Surrogate-model predictions

Compound & Symmetry & Case & Method & Result \\
\hline
zinc-blende SiGe & F-43m & Se on Si's site next to interstitial H, an ordered alloy & estimated HSE06 & complex binding energy for total charge +1 1.12 eV \\
alpha-quartz SiO2 & P3221 & first-neighbour pair formed by Sr occupying one Si site and interstitial Fe & ML-HSE06 & pair binding energy at total charge -2 0.7 eV \\
β-Si3N4 & - & Ga occupying one Si site with a single Ti atom replacing Si as its nearest neighbour & ML-estimated HSE06 & fixed-charge binding energy (q = 0) 0.04 eV \\
corundum (Al2O3) & - & one Ge atom in place of a host Al atom paired with the As_O substitutional defect at nearest-neighbour distance & surrogate HSE06 & binding energy when E_F lies at the valence band's top -1.67 eV \\
w-AlN & - & C_N substitutional defect and the Sb_Al substitutional defect on neighbouring sites & ML-predicted HSE06 & neutral complex dissociation energy 3.49 eV \\
molybdenite (MoS2) & P63/mmc & substitutional Br on the S site and a single Be atom replacing Mo side by side & ML-HSE06 & binding energy (positive if they attract) (Fermi level at the valence band's top) 0.73 eV \\
fluorite CaF2 & - & complex of a single Zr atom replacing Ca and one Li atom in an interstitial position at nearest-neighbour separation & ML-estimated HSE06 & binding energy (positive if they attract) (Zr_Ca(0) + Li_i(+1) → Zr_Ca–Li_i(+1)) 0.49 eV \\
periclase (MgO) & - & C on O's site next to N on O's site & estimated HSE06 & stabilization energy of the pair in C_O(-2) + N_O(-1) → C_O–N_O(-3) -0.55 eV \\
Cu2O & Pn-3m & Mg atom occupying a Cu site paired with a N atom at an interstitial site & ML-HSE06 & binding energy of the neutral pair 2.02 eV \\
A-La2O3 & - & Te on the O sublattice immediately neighbouring an extra Cl atom between lattice sites & estimated HSE06 & reaction energy gain for Te_O(0) + Cl_i(-1) → Te_O–Cl_i(-1) 0.58 eV \\
bixbyite In2O3 & - & nearest-neighbour pair of one Ga atom in place of a host In atom and the Li_i defect & estimated HSE06 & energy lowering upon pairing, Ga_In(0) + Li_i(+1) → Ga_In–Li_i(+1) 0.21 eV \\
4H-SiC & P63mc & Be at an interstitial site and O on the C sublattice on neighbouring sites & ML-HSE06 & neutral complex dissociation energy 1.34 eV \\